Within ML-r2SCAN, Y2AgF7 (space group R-3m) (remark: without LO-TO splitting) is found to have a top zone-centre optical mode of 495 1/cm.